We used a machine-learned model to estimate what the named method would give for every value below; these are not calculations or measurements. Some random noise has been added.

Going by estimated HSE06, the binding energy (separated minus paired, all defects neutral) for Co substituting for Ga with a vacant Ga site as its nearest neighbour in wurtzite GaN should be 1.1 eV.
If estimated HSE06 is used for a dopant-vacancy complex of composition GaAs2V in Si, the resulting total association energy (energy released when the vacancy and all dopants come together, all species neutral) is 4.9 eV.
This section concerns Bi substituting for Ti next to a single Nb interstitial in anatase TiO2, whose pair binding energy (neutral charge states, negative if unbound) in estimated HSE06 is about 1.7 eV.
Note that the estimated r2SCAN segregation energy (dopant energy at the best interface site minus that inside the semiconductor) for In at a site normally held by Si at the interface of NbRh3 on SiGe(001) (remark: an idealized interface) is about -0.73 eV.
With exchange and correlation described by estimated HSE06, the defect binding energy (pair and separate parts all uncharged, positive means bound) for Ta occupying one Ge site and an interstitial Zr atom in adjacent positions in the SiGe lattice is about 1.7 eV.
According to estimated HSE06, the pair dissociation energy (energy needed to split the neutral pair into isolated neutral defects) for interstitial Ni immediately neighbouring a single Hf atom replacing Ge in Ge equals 0.8 eV.
